ML-r2SCAN+rVV10 gives amorphous La75W18Ge7 oxide (remark: a learned potential made the glass) a formation energy E$_f$ of -3.31 eV atom⁻¹.
ML-r2SCAN+rVV10 gives Sn$_{0.4}$Ge$_{0.3}$Se$_{0.3}$ glass (remark: a learned potential made the glass) a formation energy E$_f$ of -0.05 eV atom⁻¹.
ML-r2SCAN+rVV10 gives amorphous Co87Si8Al5 oxide (remark: a learned potential made the glass) a formation energy E$_f$ of -1.80 eV atom⁻¹.
ML-r2SCAN+rVV10 gives C$_{0.75}$Si$_{0.18}$B$_{0.07}$ glass (2.548 g/cc) (remark: a learned potential made the glass) a formation energy E$_f$ of 0.52 eV atom⁻¹.
ML-r2SCAN+rVV10 gives AlO$_x$N$_y$ glass (O:N = 88:12) (remark: a learned potential made the glass) a formation energy E$_f$ of -2.97 eV atom⁻¹.
ML-r2SCAN+rVV10 gives Si$_{0.47}$La$_{0.3}$Zr$_{0.23}$O$_{1.85}$ glass (remark: a learned potential made the glass) a formation energy E$_f$ of -3.40 eV atom⁻¹.
ML-r2SCAN+rVV10 gives Ag$_7$Se$_{74}$Te$_{19}$ glass (remark: a learned potential made the glass) a formation energy E$_f$ of 0.10 eV atom⁻¹.
ML-r2SCAN+rVV10 gives amorphous Ge33Sb16As12S39 (remark: a learned potential made the glass) a formation energy E$_f$ of -0.09 eV atom⁻¹.
ML-r2SCAN+rVV10 gives As$_6$Si$_{52}$Zr$_{42}$ glass (remark: a learned potential made the glass) a formation energy E$_f$ of -0.58 eV atom⁻¹.
ML-r2SCAN+rVV10 predicts that In$_{0.67}$Al$_{0.27}$Zn$_{0.06}$O$_{1.47}$ glass (remark: a learned potential made the glass) has a formation energy E$_f$ of -2.15 eV atom⁻¹.
ML-r2SCAN+rVV10 gives amorphous Hf51Nb49 oxide (remark: a learned potential made the glass) a formation energy E$_f$ of -3.28 eV atom⁻¹.
ML-r2SCAN+rVV10 predicts that Hf$_{0.7}$Ti$_{0.19}$Ta$_{0.11}$O$_{2.055}$ glass (remark: a learned potential made the glass) has a formation energy E$_f$ of -3.57 eV atom⁻¹.
ML-r2SCAN+rVV10 gives amorphous La80Ni17Ta3 oxide (remark: a learned potential made the glass) a formation energy E$_f$ of -3.40 eV atom⁻¹.
ML-r2SCAN+rVV10 predicts that As$_2$Ge$_8$In$_{24}$Se$_{66}$ glass (remark: a learned potential made the glass) has a formation energy E$_f$ of -0.38 eV atom⁻¹.
ML-r2SCAN+rVV10 gives HfSiO$_x$N$_y$ glass (Hf:Si = 63:37, O:N = 67:33) (remark: a learned potential made the glass) a formation energy E$_f$ of -2.73 eV atom⁻¹.
ML-r2SCAN+rVV10 gives amorphous Ti53Au38Bi9 oxide (remark: a learned potential made the glass) a formation energy E$_f$ of -2.41 eV atom⁻¹.